crystal  functional  remark  φ_Bp [eV]
PdGa5/Si(001) Schottky junction, with As segregated at the interface  ML-r²SCAN with HSE06 band edges  this method failed a lab check  0.69
ZrAs/AlGaAs2(110) Schottky junction  ML-r²SCAN with HSE06 band edges  this method failed a lab check  0.89